This document contains no calculations or measurements, only machine-learned estimates of what each named method would give. Some random noise has been added.

Using ML-DFT-HSE06, we find that the binding energy (positive if they attract) (between neutral defects) for a nearest-neighbor Zn_i–C_F pair in fluorite calcium fluoride is 4.1 eV.
Our ML-DFT-HSE06 estimate of the binding energy (positive if they attract) (between neutral defects) for the (F_O–C_i) defect complex in ceria (CeO2) is 2.0 eV.
For the pairwise binding energy for the centre in 1L-WSe2 resulting from the capture of a single boron adatom by a vacant Se site (remark: all defects neutral), the ML-DFT-HSE06 value is about 3.46 eV.
For $\mathrm{Co_{Mg}}$–$\mathrm{Sb_{O}}$ in MgO (magnesium monoxide), the ML-DFT-HSE06 binding energy (positive if they attract) (between neutral defects) is 4.9 eV.
The predicted binding energy (positive if they attract) (between neutral defects) for the S_O–S_O center in rutile TiO2, using ML-DFT-HSE06, is 0.8 eV.
The pairing energy (neutral pair from neutral constituents, energy cost of separating the pair) for the Co-Li pair (Co$_{i}$–Li$_{i}$) in bromellite (BeO), according to ML-DFT-HSE06, is about 1.4 eV.
For interstitial Cr next to interstitial Cu in alpha-SnO (P4/nmm), the E_bind (> 0 is attractive) for neutral pair from neutral constituents expected from ML-DFT-HSE06 is about -0.6 eV.
For the complex formed by N replacing O and Sb replacing O (NO–SbO) in zircon (ZrSiO₄), the binding energy (energy released on pairing) for neutral pair from neutral constituents expected from ML-DFT-HSE06 is 1.27 eV.
We report the ML-DFT-HSE06 complex binding energy (neutral defects, > 0 is attractive) for a Si vacancy paired with a Cr-on-Si substitution (VSi–CrSi) in 4H-SiC as 1.4 eV.
The entry for Se on As's site next to interstitial O in zinc-blende GaAs (F-43m) records the ML-DFT-HSE06 pair binding energy (neutral pair from neutral constituents, positive means attraction) as 0.8 eV.
Next is a Sc interstitial complexed with W on the Ti site in anatase titanium dioxide (No. 141), where ML-DFT-HSE06 puts the binding energy (positive if they attract) (between neutral defects) at 1.9 eV.
As for the (N_O–Pt_i) defect complex in rutile (TiO2), the E_bind (energy cost of separating the pair) for neutral pair from neutral constituents with ML-DFT-HSE06 comes out at 2.6 eV.
For the V(As)–Niᵢ center in zincblende BAs, the E_bind (neutral pair from neutral constituents, energy released on pairing) at the ML-DFT-HSE06 level of theory is 4.5 eV.
Using ML-DFT-HSE06, we find that the pair binding energy (neutral pair from neutral constituents, positive = bound) for a chlorine–cobalt defect pair (Cl_O–Co_i) in quartz-type GeO2 is 0.3 eV.
Next is Na substituting for Ga adjacent to Se substituting for O in monoclinic Ga₂O₃, where ML-DFT-HSE06 puts the binding energy Eb (isolated defects minus complex) for neutral defects at 0.05 eV.
The value we adopt for the ML-DFT-HSE06 pairing energy (neutral defects, isolated defects minus complex) of a nearest-neighbor Zn_i–Si_O pair in fluorite CeO2 is about 1.6 eV.
